Output of a DFT surrogate for possibly hypothetical materials.

Sc₃Ge₂ (101̄0) [P6₃mc] by ML-r²SCAN -> surface energy 1.40 J/m²
AcNi₂As₂ (301) [I4/mmm] by ML-r²SCAN -> surface energy 0.84 J/m²
Ga3Sn2Bi6As18P2 [P-62m], (10-10) surface by ML-r²SCAN -> surface energy 0.43 J/m²
Mn₃SiC (111) [Pm3̄m] by ML-r²SCAN -> surface energy 1.84 J/m²
MoRu2 [Cmcm], (001) surface by ML-r²SCAN -> surface energy 2.51 J/m²
Zr₂FeCo₆ (101) [Fmmm] by ML-r²SCAN -> surface energy 2.39 J/m²
CsCuTe₃Se (001) [P2₁2₁2₁] by ML-r²SCAN+rVV10 -> surface energy 0.23 J/m²
Rh₅Zn (001) [C2/m] by ML-PBEsol -> surface energy 2.04 J/m²
HfNb₂C₂ (101̄4) [R3̄m] by ML-r²SCAN+rVV10 -> surface energy 2.66 J/m²
K₂NH₂ (201̄) [C2] by ML-r²SCAN+rVV10 -> surface energy 0.13 J/m²
Hf₃Pt₃PdInSn₂ (051) [Imm2] by ML-r²SCAN -> surface energy 1.76 J/m²
TaFeNi₁₄ (101) [P4/mmm] by ML-PBEsol -> surface energy 2.68 J/m²
CdBiO(OH)₂F (010) [Cm] by ML-r²SCAN+rVV10 -> surface energy 0.79 J/m²
Ni₆In₂C (221) [Fm3̄m] by ML-r²SCAN+rVV10 -> surface energy 1.90 J/m²
Ca₂MgBeZn₂N₄ (0001) [P3m1] by ML-r²SCAN -> surface energy 1.09 J/m²
KHgBr₃ (0001) [P3₁21] by ML-r²SCAN+rVV10 -> surface energy 0.17 J/m²
Li₄MoO₅ (110) [I4/m] by ML-r²SCAN -> surface energy 0.62 J/m²
YPaOs [Pnma], (102) surface by ML-r²SCAN -> surface energy 1.47 J/m²
BaTiAl₄Ga (110) [Fm3̄m] by ML-r²SCAN -> surface energy 0.80 J/m²
Na₃Rh(VO₄)₂ (110) [C2/m] by ML-r²SCAN -> surface energy 0.89 J/m²
ordered Sr₀.₅Ca₀.₅H₂ (001) [P4/nmm] by ML-r²SCAN -> surface energy 0.39 J/m²
ScGeMo [P4/nmm], (110) surface by ML-r²SCAN -> surface energy 1.69 J/m²
Mo₂Fe₃Si (0001) [R3̄m] by ML-r²SCAN -> surface energy 2.72 J/m²
Al₃O₄ (101) [Imma] by ML-r²SCAN -> surface energy 0.95 J/m²